| formula | symmetry | system | theory | remark | result |
|---|---|---|---|---|---|
| a-Ca0.84La0.16Ox | - | - | ML-r2SCAN with HSE06's shift | a learned potential made the glass; this method failed a lab check | estimated Tauc gap 4.39 eV |
| CuAlGeS4 | #82 | T = 300 K | ML-r2SCAN+rVV10 | - | monoisotopic lattice thermal conductivity 10.0 W m⁻¹ K⁻¹ |
| Ba3Ca19Ge3 | #127 | - | ML-r²SCAN | - | resistivity ρ at 300 K 82 μΩ·cm |
| AcPt2Al5 (114) surface | #71 | - | ML-r²SCAN | - | E_surf 1.35 J/m² |
| CsNiF5 | #19 | temperature: 300 | ML-r²SCAN | - | mean κ_lat at room temperature with no phonon–isotope scattering (r2SCAN phonon BTE) 0.72 W m⁻¹ K⁻¹ |
| Y2Ni9Ga | #65 | - | ML-r²SCAN | - | Drude plasma frequency 3.45 eV |
| NaPN2 (114) surface | #122 | - | ML-r²SCAN | - | E_surf 1.90 J/m² |
| Be6C2O3 | #167 | - | ML-HSE06 | - | estimated energy band gap 3.00 eV |
| AgAu2Te2 | C2 | (001) surface | an ML model of the study of adsorption in HSE06+D4 (starting from r2SCAN's structures) | - | adsorption energy ΔE_S calculated with HSE06+D4 0.41 eV |
| amorphous aluminum silicon titanium oxynitride (Al0.51Si0.39Ti0.1O1.38N0.243) | - | - | an ML model of a learned potential | - | density ρ 2.77 g/cm³ |
| Al(111) on top of NaTaO3(001) (orthorhombic perovskite type) | - | - | ML-r2SCAN+rVV10 with HSE06 band edges | - | E_c − E_F at the interface -0.05 eV |
| Cs2AgSc (0001) surface | #160 | - | ML-RPBE | - | DFT-RPBE adsorption energy E_ads of O -1.46 eV |
| Li8N2O | I41md | Pd on N's site, in the growth that favours it most | ML-r2SCAN with HSE06 band edges | further charges may be stable | defect formation enthalpy with the Fermi energy at midgap 2.73 eV |
| Sr3Ti2VMo10N14 | #146 | neutral titanium vacancy (Vac_Ti), under titanium-rich conditions | ML-r²SCAN | - | E_form 4.20 eV |
| amorphous Ge25Ta75 | - | - | ML-r2SCAN+rVV10 | a learned potential made the glass | E 161 GPa |
| a-TeGeOx (Te:Ge = 88:12) | - | - | ML-r2SCAN+rVV10 | a learned potential made the glass | E 46.9 GPa |
| BaOGe2 (170) surface | #63 | - | ML-r²SCAN | - | E_vac − E_F 3.08 eV |
| Fe5Ir2Ga | #194 | - | ML-r²SCAN | without LO-TO splitting | maximum zone-center phonon frequency (no LO-TO splitting) 295 cm^-1 |
| Ti(10-11)/MoP2(010) interface, fit 2 | - | - | ML-r2SCAN+rVV10 | this method failed a lab check | work of separation (WoS) 3.89 J/m² |
| CsCa23Zr3TaO32 | Fmm2 | - | ML-r²SCAN | - | estimated energy band gap 4.16 eV |
| Se2Zn3 (210) surface | #83 | - | ML-r²SCAN | - | E_surf 0.28 J/m² |
| ZnBe3 | #123 | - | ML-r²SCAN | - | formation energy 0.12 eV/atom |
| W2RuB2 | #71 | - | ML-r²SCAN | without LO-TO splitting | maximum zone-center phonon frequency (no LO-TO splitting) 670 cm^-1 |
| CuCr5Se8 | #12 | Cu and Cr on each other's sites, charge: 0 | ML-r²SCAN | - | defect formation energy E_form of a closely spaced antisite pair 0.96 eV |
| CaNiCu2Ga4 | #166 | - | ML-r²SCAN | - | Drude plasma frequency 5.63 eV |
| Zn0.0625Cd0.9375S0.0625Te0.9375/Cd0.8125Mg0.1875Se0.25Te0.75 heterostructure (substrate: MgTe(001)) | - | - | ML-HSE06 + spin-orbit coupling | this method failed a lab check | valence band offset E_v(Zn0.0625Cd0.9375S0.0625Te0.9375) − E_v(Cd0.8125Mg0.1875Se0.25Te0.75) 0.19 eV |
| CaSn0.25Ti0.75O3/PbZrO3 heterostructure (substrate: NdScO3(001)) | - | - | an ML model of a dielectric-dependent hybrid + spin-orbit coupling | this method failed a lab check | conduction band offset E_c(PbZrO3) − E_c(CaSn0.25Ti0.75O3) 0.36 eV |
| defect stannite HgIn2Te4 | - | carriers: holes | ML-HSE06 with spin-orbit coupling where it matters, averaged at 300 K, over all directions | - | avg. m_h* at the HSE06 level 0.41 m0 |
| NdSF(001)/RbHgF3(100) interface | - | - | ML-r2SCAN+rVV10 | this method failed a lab check | work of separation (WoS) 1.47 J/m² |
| Sc3PtIr2AlGe2 | #38 | - | ML-r²SCAN | - | G 68 GPa |
| BaIn4CuSi2Pt6 | Immm | (121) surface | ML-r²SCAN | - | E_vac − E_F 4.01 eV |
| La2Al2C | P-3m1 | (0001) surface | ML-RPBE | - | DFT-RPBE adsorption energy E_ads of N -1.36 eV |